compound; symmetry; system; method; WF [eV]
Y2Ho3Be; R-3m; (10-17) surface; ML-r²SCAN; 3.1